Estimated by a model fitted to DFT

ML-estimated r2SCAN+rVV10 predicts that Y₂BiO₂(001)/Cr₃C(011) has a work per unit area to separate the interface into two free surfaces of 2.8 J/m^2. ML-estimated r2SCAN+rVV10 predicts that RbLuS₂(10-14)/AgAlTe₂(110) has a work per unit area to separate the interface into two free surfaces of 0.5 J/m^2. ML-estimated r2SCAN+rVV10 predicts that PtGe₂(110)/Li(100) has a work per unit area to separate the interface into two free surfaces of 2 J/m^2. ML-estimated r2SCAN+rVV10 gives AlGaAs₂(100) [zincblende (110)]/Ba₂MgWO₆(111) a work per unit area to separate the interface into two free surfaces of 1.1 J/m^2. ML-estimated r2SCAN+rVV10 gives BaS(100)/Ho₂O₂Se(0001) a work per unit area to separate the interface into two free surfaces of 0.5 J/m^2. ML-estimated r2SCAN+rVV10 gives PdSi(101)/Hf₅Ge₃(0001) a work per unit area to separate the interface into two free surfaces of 3.3 J/m^2. ML-estimated r2SCAN+rVV10 predicts that Pm-3m LaZn(111) on P-421m BaTe3(101) (remark: this method failed a lab check: work of separation) has a work per unit area to separate the interface into two free surfaces of 2.4 J/m^2. ML-estimated r2SCAN+rVV10 gives R-3m Bi(01-12) on I4/mmm TiAl3(112) a work per unit area to separate the interface into two free surfaces of 1.5 J/m^2. ML-estimated r2SCAN+rVV10 predicts that Ru₇B₃(0001)/GaP(111)A (remark: this method failed a lab check: work of separation) has a work per unit area to separate the interface into two free surfaces of 3.3 J/m^2. ML-estimated r2SCAN+rVV10 predicts that HfSi₂(001)/Ag(111) has a work per unit area to separate the interface into two free surfaces of 2.1 J/m^2. ML-estimated r2SCAN+rVV10 predicts that SrMg(110)/fcc Co(100) has a work per unit area to separate the interface into two free surfaces of 2.3 J/m^2. ML-estimated r2SCAN+rVV10 predicts that V₃S(100)/BeO(11-20) (remark: this method failed a lab check: work of separation) has a work per unit area to separate the interface into two free surfaces of 1.4 J/m^2.